Surrogate-model predictions

Crystal & Space group & Case & Method & Result \\
\hline
corundum (Al2O3) & - & 1NN complex of Ti at a site normally held by Al with Lu occupying one Al site & ML-HSE06 & binding energy with the Fermi level at the valence band's top -0.17 eV \\
quartz-type GeO2 & - & complex of La replacing a Ge atom and interstitial H & ML-estimated HSE06 & complex binding energy, La_Ge(-1) + H_i(+1) → La_Ge–H_i(0) 1.64 eV \\
α-quartz SiO2 & - & first-neighbour pair formed by the P-on-Si substitution and an interstitial N atom & estimated HSE06 & reaction energy gain for P_Si(-1) + N_i(-1) → P_Si–N_i(-2) 0.28 eV \\
silicon & - & vacant Si site next to interstitial Ni & ML-predicted HSE06 & binding energy of the complex formed via v_Si(+1) + Ni_i(0) → v_Si–Ni_i(+1) 1.3 eV \\
bixbyite In2O3 & - & first-neighbour pair formed by Ti occupying one In site and a single La atom replacing In & ML-estimated HSE06 & charge-neutral pair binding energy 0.18 eV \\
orthorhombic Si2N2O & - & Mg_Si-H_i pair & surrogate HSE06 & binding energy when E_F lies at the conduction band's bottom -0.94 eV \\
m-ZrO2 & - & interstitial Li adjacent to a single In atom replacing Zr & surrogate HSE06 & binding energy for all-neutral constituents 4.94 eV \\
rutile TiO2 & - & F_O-Sn_Ti complex & ML-predicted HSE06 & binding energy with pair and constituents neutral -0.01 eV \\
Hf0.5Zr0.5O2 in hafnia's polar orthorhombic form, with Hf and Zr in alternate (001) planes & - & W on Hf's site next to interstitial C & ML-predicted HSE06 & binding energy (attraction positive) for W_Hf(-3) + C_i(-2) → W_Hf–C_i(-5) 0.34 eV \\
CuAu-type InGaAs2 & - & Li_In-Si_In pair, an ordered alloy & ML-predicted HSE06 & neutral-state association energy 0.99 eV \\
2H-MoS2 & P63/mmc & 1NN complex of substitutional Na on the Mo site with one P atom in place of a host S atom & ML-estimated HSE06 & binding energy (Fermi level at the conduction band's bottom) -0.97 eV \\
polar orthorhombic HfO2 & - & As_Hf-V_Hf complex & ML-estimated HSE06 & binding energy of the pair in charge state -5 -0.02 eV \\
InGaZnO4 & P2/m & K substituting for Ga in the first coordination shell of substitutional B on the In site, an ordered alloy & estimated HSE06 & complex binding energy for total charge 0 1.33 eV \\
wurtzite GaN & - & Li on the Ga sublattice and an extra Ga atom between lattice sites side by side & ML-HSE06 & binding energy at E_F = the conduction band's bottom 3.19 eV \\
bulk hexagonal BN & - & extra Cl atom between lattice sites as a nearest neighbour of C at a site normally held by B & ML-predicted HSE06 & charge-neutral pair binding energy 2.55 eV \\
bromellite (beryllium oxide) & - & defect pair of B replacing Be and a vanadium interstitial defect & estimated HSE06 hybrid DFT & E_bind (Fermi level at the valence band maximum, energy released on pairing) -1.6 eV \\
hexagonal La2O3 & - & single Li atom replacing La directly beside a single Al atom replacing La & ML-estimated HSE06 & complex binding energy, Al_La(0) + Li_La(-2) → Al_La–Li_La(-2) 0.23 eV \\
germanium & - & C on the Ge sublattice next to substitutional I on the Ge site & estimated HSE06 & energy released by the reaction C_Ge(0) + I_Ge(+2) → C_Ge–I_Ge(+2) 0.47 eV \\
diamond (C) & - & Be replacing a C atom paired with a F atom at an interstitial site & estimated HSE06 & energy gain upon Be_C(-2) + F_i(-1) → Be_C–F_i(-3) -1.86 eV \\
zinc-blende CdTe & - & nearest-neighbor pair of Cl in place of one Te atom and Br substituting for Te & estimated HSE06 & binding energy (positive if they attract) (Br_Te(+1) + Cl_Te(+1) → Br_Te–Cl_Te(+2)) -0.1 eV \\
MgO & Fm-3m & complex of substitutional Ca on the Mg sublattice and Ge substituting for Mg & estimated HSE06 & binding energy of the pair in charge state 0 0.14 eV \\
zincite (ZnO) & - & As occupying one Zn site and C substituting for O side by side & surrogate HSE06 & binding energy of the 0 complex 1.92 eV \\
β-Ga2O3 & - & Na_i defect and N occupying one O site on neighbouring sites & ML-HSE06 & binding energy when E_F lies at the host's own trapped hole's level -2.69 eV \\
α-SnO & - & substitutional Ag on the Sn site next to the Zn-on-Sn substitution & ML-estimated HSE06 & energy gain upon Ag_Sn(0) + Zn_Sn(0) → Ag_Sn–Zn_Sn(0) 0.3 eV \\
zinc-blende InP & - & Cd on In's site next to interstitial Cl & ML-predicted HSE06 & pair binding energy for a Fermi level at mid-gap 0.61 eV \\
w-AlN & - & Hf_Al-C_i complex & surrogate HSE06 & binding energy when E_F lies at mid-gap 0.79 eV \\
4H-SiC & P63mc & Sn at a site normally held by C next to O on the C sublattice & ML-estimated HSE06 & energy gain upon O_C(0) + Sn_C(0) → O_C–Sn_C(0) 1.39 eV \\
zinc-blende GaAs & F-43m & complex of substitutional Ga on the As sublattice and a Re_Ga substitution & ML-estimated HSE06 & fixed-charge binding energy (q = 0) 1.64 eV \\
zircon-type ZrSiO4 & - & nearest-neighbor pair of substitutional hafnium on the silicon sublattice and beryllium at a silicon site & ML-HSE06 & binding energy of the +2 complex 0.68 eV \\
zinc-blende SiGe & F-43m & interstitial iron beside phosphorus at a germanium site, an ordered alloy & ML-estimated HSE06 & binding energy associated with P_Ge(+1) + Fe_i(0) → P_Ge–Fe_i(+1) 0.08 eV \\
hafnon (HfSiO4) & - & Sr occupying one Hf site with the Si vacancy as its nearest neighbour & ML-predicted HSE06 & equilibrium binding energy at the conduction band's bottom -1.78 eV \\
rhombohedral LaAlO3 & - & nearest-neighbour configuration of an extra Be atom between lattice sites and a single Ga atom replacing O & estimated HSE06 & energy gain upon Ga_O(0) + Be_i(+2) → Ga_O–Be_i(+2) 0.61 eV \\